These calculated values have been blurred a little, so none is exact

4H-SiC, Cl-C pair (Cl_C–C_Si) by approximate HSE06 hybrid DFT (remark: C_Si–Cl_C can rearrange into a lower defect) => trap depth E_c − E_t (0/+) 0.37 eV
rhombohedral LaAlO3 (space group R-3c), Mg on Al's site next to N on O's site by approximate HSE06 hybrid DFT (remark: Mg_Al–N_O(+1) has rearranged away from the named sites; the host may rearrange around Mg_Al–N_O(+1)) => trap depth E_c − E_t (+/2+) 3.8 eV